Estimates, from a fitted model

Columns: ML-estimated forbidden gap [electronvolts]; ML-estimated melting temperature T_m [K]; ML-estimated bulk modulus [GPa]; ML-estimated formation enthalpy per atom [eV per atom]; ML-estimated static dielectric constant ε(0)
S0.79O0.21, 2.68, 377, 9.3, -0.33, 5.3
Zn8S7O, 3.15, 1758, 83, -1.09, 8.8
Ba₁.₇₉Ir₁.₂₁O₄ (Pbam, orthorhombic), 0.17, 1700, 124, -2.06, 21.0
GaSeVO₆, 2.78, 931, 50, -1.77, 14.9
Lu₂HOsO₆, 1.52, 1710, 151, -2.52, 17.0
NaGaS2, 3.55, 1167, 36.0, -1.18, 9.0
RbH₂Br₂.₄N₀.₆O₉, 4.09, 482, 17.8, -0.47, 6.4
Nd₀.₁₂La₁.₈₈O₃, 5.34, 2358, 116, -3.74, 22.0
BaAg2SiS4, 2.40, 1276, 49.6, -1.06, 11.1
Al₀.₉Mn₀.₁N, 5.06, 2386, 199, -1.56, 9.8
Lu₀.₅₂Dy₀.₄₈VO₄, 3.63, 1998, 137, -3.15, 11.0
Cd₂Rb₃Cl₇, 4.88, 779, 23.5, -1.84, 8.7
Ba₂CdMo₀.₀₃O₆W₀.₉₇ (P2₁/c, monoclinic), 3.39, 2009, 125, -2.63, 26.2
CdSnHgS4, 2.11, 1033, 40.6, -0.51, 13.2
AlV0.92Te2P0.08O8, 2.90, 1092, 48.7, -1.97, 19.7
Zn₂Ca₂B₄O₁₀ (P2₁/c, monoclinic), 4.89, 1343, 90, -2.72, 8.7
CrIrGe, 0.40, 1586, 176, -0.28, 30.0
SiSO₄, 7.37, 680, 26.1, -2.08, 5.2
Sc₀.₉₈In₀.₀₂F₃, 9.02, 1799, 62, -4.22, 6.8
Li₀.₄₁Zn₀.₅₉Ge₁.₅Ga₀.₅N₃, 3.29, 1690, 155, -0.48, 9.8
VIrO4, 0.88, 1645, 241, -1.66, 19.7
Ni3P2S7.52Te0.48, 1.56, 1003, 27.2, -0.40, 8.5
Rh₂MgS₄, 1.41, 1633, 105, -0.81, 11.5
WTa₁₂O₃₃, 3.92, 1976, 182, -2.97, 51
TlK₀.₂Na₀.₈Se₂, 1.62, 807, 23.7, -0.67, 16.5
WSr₃N₄, 2.44, 1801, 72, -1.09, 13.1
In8S0.49Te14.51, 0.97, 904, 22.8, -0.35, 23.8
Ca₂MoO₅, 3.64, 1593, 71, -2.84, 10.0
Ce₀.₈Nd₀.₂O₂, 3.15, 2728, 193, -3.78, 22.7
Hg₃Sn₂Cs₂SeS₉, 2.29, 908, 22.3, -0.62, 12.0
CaLa2PtO6, 2.31, 2251, 140, -2.84, 18.2
Sr₀.₉₆Ca₀.₀₄CrO₄ (P2₁/c, monoclinic), 2.44, 1346, 65, -2.45, 8.6